However they are worded, all statements below give machine-learned estimates of the named method's results, not calculations or measurements. Some random noise has been added.

In the case of In substituting for Ge in the interfacial region of CuSe2/Ge(111) (remark: an idealized interface), the interface segregation energy (referenced to the dopant inside the semiconductor, negative if the best interface site attracts it) from surrogate r2SCAN is -0.58 eV.
Going by surrogate r2SCAN, the energy of segregation (dopant at the optimal interface site minus dopant in the semiconductor) for an extra Au atom between lattice sites at the buried interface of amorphous HfSiO4-covered Si(001) (remark: an idealized interface; a learned potential made the glass) should be -0.68 eV.
The minimum segregation energy (interface minus semiconductor interior, at the most favourable site) obtained with surrogate r2SCAN for Ge occupying one Si site at the boundary between Si(001) and a film of ScCu (remark: an idealized interface) is 0.26 eV.
For reference, the surrogate r2SCAN dopant segregation energy (positive if the dopant prefers the semiconductor interior to every interface site) for Nb at an interstitial site at an interface site in the Gd5Si3/Si(111) stack (remark: an idealized interface) is -1.5 eV.
Note that the surrogate r2SCAN segregation energy (energy change on moving the dopant from inside the semiconductor to its most stable interface site) for vanadium at an interstitial site in the interfacial region of Y5Ge3/Si(111) (remark: an idealized interface) is -2.11 eV.
At the surrogate r2SCAN level, the best-site segregation energy for the Na interstitial at the interface between amorphous Al2Hf2O7 and Si(001) (remark: an idealized interface; a learned potential made the glass) is -3.26 eV.
If you need the segregation energy (dopant energy at the best interface site minus that inside the semiconductor) for the Zn_Si substitutional defect where HfGe (FeB type) meets Si(110) (remark: an idealized interface), surrogate r2SCAN gives -1.72 eV.
Surrogate r2SCAN dopant segregation energy (best interface site relative to the semiconductor interior, negative if the interface is preferred) for an interface between Ca and Si(110) containing the O interstitial (remark: an idealized interface): -3.16 eV.
The short answer is that the surrogate r2SCAN minimum segregation energy (interface minus semiconductor interior, at the most favourable site) for the Ta interstitial at the amorphous Nb2O5/Si(001) interface (remark: an idealized interface; a learned potential made the glass) is about -1.3 eV.
What does surrogate r2SCAN give for the segregation energy (final minus initial energy as the dopant leaves the semiconductor interior for the best interface site) of Mn at an interstitial site at the SiGe(001) face beneath a layer of NiAs (NiAs type) (remark: an idealized interface)? -2.0 eV.
When the ZrCu5 (relaxed from COD 1524372)/Si(111) heterointerface hosting the Ta interstitial (remark: an idealized interface) is treated with surrogate r2SCAN, the dopant segregation energy (best interface site relative to the semiconductor interior, negative if the interface is preferred) is -2.4 eV.
At the surrogate r2SCAN level, the dopant segregation energy (positive if the dopant prefers the semiconductor interior to every interface site) for the C_i defect at the Ge(111) face beneath a layer of Os (remark: an idealized interface) is -2.9 eV.
Here the interface segregation energy for one C atom in place of a host Ge atom at the interface that Ge(110) forms with Ir2Si (remark: an idealized interface) is given by surrogate r2SCAN as -0.5 eV.
